Rough figures, taken from calculations and perturbed at random.

Applied to Mo0.75W0.25Se2 on MoSeTe (remark: this method failed a lab check: barrier for holes), approximate r2SCAN+rVV10 with HSE06 band edges gives the VBM of MoSeTe relative to Mo$_{0.75}$W$_{0.25}$Se$_{2}$ as about 0.16 eV.
Method: approximate r2SCAN+rVV10 with HSE06 band edges; property: VBM of MoTe$_{2}$ relative to Mo$_{0.25}$W$_{0.75}$Te$_{2}$; structure: the 2D heterostructure Mo$_{0.25}$W$_{0.75}$Te$_{2}$/MoTe$_{2}$ (remark: this method failed a lab check: barrier for holes); value: about -0.43 eV.
Approximate r2SCAN+rVV10 with HSE06 band edges puts the VBM of phosphorene relative to BiTeBr for BiTeBr on phosphorene (remark: unreliable, as it has next to no gap; this method failed a lab check: barrier for holes) at 1.58 eV.
The VBM of SnS relative to LaOBr that approximate r2SCAN+rVV10 with HSE06 band edges assigns to the 2D heterostructure LaOBr/SnS (remark: this method failed a lab check: barrier for holes) is about 2.49 eV.
The VBM of WSe$_{2}$ relative to WTeSe obtained with approximate r2SCAN+rVV10 with HSE06 band edges for the 2D heterostructure WTeSe/WSe$_{2}$ (remark: this method failed a lab check: barrier for holes) is about 0.3 eV.
Note on the 2D heterostructure MgBr$_{2}$/HfNBr (remark: this method failed a lab check: barrier for holes): VBM of HfNBr relative to MgBr$_{2}$ with approximate r2SCAN+rVV10 with HSE06 band edges is 1.04 eV.
The approximate r2SCAN+rVV10 with HSE06 band edges VBM of MgPSe$_{3}$ relative to PtSSe for PtSSe on MgPSe3 (remark: this method failed a lab check: barrier for holes) is -1.0 eV.
The approximate r2SCAN+rVV10 with HSE06 band edges number for the VBM of GaS relative to GaGeTe of GaGeTe on GaS (remark: this method failed a lab check: barrier for holes) is -1.55 eV.
For the VBM of BiTeCl relative to HfS$_{2}$ of the 2D heterostructure HfS$_{2}$/BiTeCl (remark: this method failed a lab check: barrier for holes), approximate r2SCAN+rVV10 with HSE06 band edges yields 0.17 eV.
The VBM of BiClTe relative to HfS$_{2}$ for the 2D heterostructure HfS$_{2}$/BiClTe (remark: this method failed a lab check: barrier for holes), according to approximate r2SCAN+rVV10 with HSE06 band edges, is about 0.9 eV.
